Neural-network predictions for possibly hypothetical materials (not calculations).

1. BaSr3Li4B4Se12 (space group Pma2, orthorhombic): ML-r2SCAN mh* (∥ c) 1.5 m0
2. Bi2(SO4)3 (bismuth sulphate) (space group P21/c, monoclinic): ML-r2SCAN mh* (∥ c) 4 m0
3. BaAu2SiTe4 (space group I222, orthorhombic): ML-r2SCAN+rVV10 mh* (∥ c) 0.4 m0
4. Ag2CaBr4 (space group I-42m, tetragonal): ML-r2SCAN+rVV10 mh* (∥ c) 2.1 m0
5. Al2BiSe4 (space group P4/nnc, tetragonal): ML-r2SCAN+rVV10 mh* (∥ c) 2.0 m0
6. Ca3CrN4 (space group Pnma, orthorhombic): ML-r2SCAN mh* (∥ c) 4 m0
7. CdAl4P4S (space group I-4, tetragonal): ML-r2SCAN+rVV10 mh* (∥ c) 1.3 m0
8. CuGaGeS4 (space group I-4, tetragonal): ML-r2SCAN mh* (∥ c) 1.6 m0
9. KNa7Tl8O8 (space group P-6, hexagonal): ML-r2SCAN+rVV10 mh* (∥ c) 1.4 m0
10. Ti4TcBi4Pb2O18 (space group P-4, tetragonal): ML-r2SCAN mh* (∥ c) 8 m0
11. Cd2SnSiP4 (space group I-4, tetragonal): ML-r2SCAN mh* (∥ c) 0.4 m0
12. Ba2CaTe3 (space group Pnma): ML-r2SCAN+rVV10 mh* (∥ c) 0.9 m0
13. SrMnOS (space group Pnma, orthorhombic): ML-r2SCAN mh* (∥ c) 9 m0
14. Fr2RbBr3 (space group P-3m1): ML-r2SCAN+rVV10 mh* (∥ c) 4 m0
15. Hf2Zn4CdSn2As10 (space group I-4, tetragonal): ML-r2SCAN mh* (∥ c) 0.9 m0
16. K2Sr(HfO3)2 (space group R-3m, rhombohedral): ML-r2SCAN mh* (∥ c) 10 m0
17. Cs3Np2Cl9 (space group R-3, rhombohedral): ML-r2SCAN+U+rVV10 mh* (∥ c) 21 m0
18. ZnSc2SiO6 (space group R3, rhombohedral): ML-r2SCAN mh* (∥ c) 3 m0
19. CsRbU2MoO10 (space group P21/c, monoclinic): ML-r2SCAN mh* (∥ c) 4 m0
20. TlCoPdF5 (space group P21/c, monoclinic): ML-r2SCAN+U mh* (∥ c) 6 m0
21. Bi2GaTaO7 (space group P-1, triclinic): ML-r2SCAN mh* (∥ c) 1.9 m0
22. Sr4Mn2PtO10 (space group Cmce, orthorhombic): ML-r2SCAN+U mh* (∥ c) 6 m0
23. ZnGeF4 (space group Pmn21): ML-r2SCAN+U mh* (∥ c) 2.4 m0
24. Sr5N3H (space group P63/mcm, hexagonal): ML-r2SCAN+rVV10 mh* (∥ c) 0.7 m0